A fitted model's guesses for materials that may not exist (not calculations)

| formula | functional | remark | result |
|---|---|---|---|
| PbSnO3–CaZrO3 heterointerface, pseudomorphic on PbSnO3(001) | an ML model of a dielectric-dependent hybrid + spin-orbit coupling | this method failed a lab check | conduction band step from PbSnO3 to CaZrO3 2.11 eV |
| SrHfO3–Ba0.5Pb0.5TiO3 heterointerface, pseudomorphic on K0.5Ag0.5Ta0.75Sb0.25O3(001) | an ML model of a dielectric-dependent hybrid + spin-orbit coupling | this method failed a lab check | conduction band step from SrHfO3 to Ba0.5Pb0.5TiO3 -2.41 eV |
| PbZrO3–LaSc0.25Lu0.75O3 heterointerface, pseudomorphic on PbSn0.5Ti0.5O3(001) | an ML model of a dielectric-dependent hybrid + spin-orbit coupling | this method failed a lab check | conduction band step from PbZrO3 to LaSc0.25Lu0.75O3 2.75 eV |
| LaScO3/BaTiO3 on PrScO3(001) | an ML model of a dielectric-dependent hybrid + spin-orbit coupling | this method failed a lab check | conduction band step from LaScO3 to BaTiO3 -2.77 eV |
| LaAlO3/Sr0.5Pb0.5Hf0.5Ti0.5O3 on CaSnO3(001) | an ML model of a dielectric-dependent hybrid + spin-orbit coupling | this method failed a lab check | conduction band step from LaAlO3 to Sr0.5Pb0.5Hf0.5Ti0.5O3 -1.11 eV |
| SrSn0.75Ti0.25O3–KNbO3 heterointerface, pseudomorphic on K0.5Na0.5TaO3(001) | an ML model of a dielectric-dependent hybrid + spin-orbit coupling | this method failed a lab check | conduction band step from SrSn0.75Ti0.25O3 to KNbO3 -2.06 eV |
| β-Al0.75In0.5Ga0.75O3–β-AlIn0.5Ga0.5O3 heterointerface, pseudomorphic on β-InGaO3(−201) | an ML model of a dielectric-dependent hybrid + spin-orbit coupling | this method failed a lab check | conduction band step from β-Al0.75In0.5Ga0.75O3 to β-AlIn0.5Ga0.5O3 0.08 eV |
| Sr0.5Pb0.5ZrO3–Sr0.5Pb0.5TiO3 heterointerface, pseudomorphic on SrTiO3(001) | an ML model of a dielectric-dependent hybrid + spin-orbit coupling | this method failed a lab check | conduction band step from Sr0.5Pb0.5ZrO3 to Sr0.5Pb0.5TiO3 -1.44 eV |
| β-Al1.5In0.5O3–β-Al1.25In0.25Ga0.5O3 heterointerface, pseudomorphic on β-Ga2O3(010) | an ML model of a dielectric-dependent hybrid + spin-orbit coupling | this method failed a lab check | conduction band step from β-Al1.5In0.5O3 to β-Al1.25In0.25Ga0.5O3 -0.06 eV |
| YScO3–SrSnO3 heterointerface, pseudomorphic on NdScO3(001) | an ML model of a dielectric-dependent hybrid + spin-orbit coupling | this method failed a lab check | conduction band step from YScO3 to SrSnO3 -2.89 eV |
| Ca0.5Pb0.5Zr0.25Ti0.75O3–AgNbO3 heterointerface, pseudomorphic on SrHfO3(001) | an ML model of a dielectric-dependent hybrid + spin-orbit coupling | this method failed a lab check | conduction band step from Ca0.5Pb0.5Zr0.25Ti0.75O3 to AgNbO3 -0.58 eV |
| NaNbO3/Ba0.5Pb0.5Hf0.25Ti0.75O3 on SrTiO3(001) | an ML model of a dielectric-dependent hybrid + spin-orbit coupling | this method failed a lab check | conduction band step from NaNbO3 to Ba0.5Pb0.5Hf0.25Ti0.75O3 0.13 eV |
| La0.5Y0.5Al0.5In0.5O3–KTa0.5Nb0.5O3 heterointerface, pseudomorphic on SrTiO3(001) | an ML model of a dielectric-dependent hybrid + spin-orbit coupling | this method failed a lab check | conduction band step from La0.5Y0.5Al0.5In0.5O3 to KTa0.5Nb0.5O3 -2.99 eV |
| KTaO3–CaZrO3 heterointerface, pseudomorphic on LaGaO3(001) | an ML model of a dielectric-dependent hybrid + spin-orbit coupling | this method failed a lab check | conduction band step from KTaO3 to CaZrO3 2.28 eV |
| β-Al0.5Ga1.5O3–β-Al0.75In0.25GaO3 heterointerface, pseudomorphic on β-Al1.5Ga0.5O3(−201) | an ML model of a dielectric-dependent hybrid + spin-orbit coupling | this method failed a lab check | conduction band step from β-Al0.5Ga1.5O3 to β-Al0.75In0.25GaO3 0.10 eV |
| CaSnO3–BaSnO3 heterointerface, pseudomorphic on Ba0.5Ca0.5Zr0.5Hf0.5O3(001) | an ML model of a dielectric-dependent hybrid + spin-orbit coupling | this method failed a lab check | conduction band step from CaSnO3 to BaSnO3 -1.07 eV |
| β-Al0.5Ga1.5O3–β-Al0.75In0.5Ga0.75O3 heterointerface, pseudomorphic on β-AlIn0.25Ga0.75O3(010) | an ML model of a dielectric-dependent hybrid + spin-orbit coupling | this method failed a lab check | conduction band step from β-Al0.5Ga1.5O3 to β-Al0.75In0.5Ga0.75O3 -0.56 eV |
| PbHfO3/K0.5Na0.5NbO3 on La0.5Bi0.5ScO3(001) | an ML model of a dielectric-dependent hybrid + spin-orbit coupling | this method failed a lab check | conduction band step from PbHfO3 to K0.5Na0.5NbO3 -1.07 eV |
| LaInO3–KTa0.5Sb0.5O3 heterointerface, pseudomorphic on KTa0.5Sb0.5O3(001) | an ML model of a dielectric-dependent hybrid + spin-orbit coupling | this method failed a lab check | conduction band step from LaInO3 to KTa0.5Sb0.5O3 -0.53 eV |
| LaInO3/LaGa0.5In0.5O3 on YScO3(001) | an ML model of a dielectric-dependent hybrid + spin-orbit coupling | this method failed a lab check | conduction band step from LaInO3 to LaGa0.5In0.5O3 0.18 eV |
| Na0.5Ag0.5TaO3–LaAl0.75Sc0.25O3 heterointerface, pseudomorphic on SrTiO3(001) | an ML model of a dielectric-dependent hybrid + spin-orbit coupling | this method failed a lab check | conduction band step from Na0.5Ag0.5TaO3 to LaAl0.75Sc0.25O3 2.05 eV |
| PbZrO3–K0.5Na0.5TaO3 heterointerface, pseudomorphic on LaInO3(001) | an ML model of a dielectric-dependent hybrid + spin-orbit coupling | this method failed a lab check | conduction band step from PbZrO3 to K0.5Na0.5TaO3 -0.61 eV |
| β-Al1.25Ga0.75O3–β-Ga2O3 heterointerface, pseudomorphic on β-Al0.25Ga1.75O3(010) | an ML model of a dielectric-dependent hybrid + spin-orbit coupling | this method failed a lab check | conduction band step from β-Al1.25Ga0.75O3 to β-Ga2O3 -1.31 eV |
| β-Al0.5Ga1.5O3–β-Al1.25Ga0.75O3 heterointerface, pseudomorphic on β-Al0.25In0.5Ga1.25O3(010) | an ML model of a dielectric-dependent hybrid + spin-orbit coupling | this method failed a lab check | conduction band step from β-Al0.5Ga1.5O3 to β-Al1.25Ga0.75O3 0.75 eV |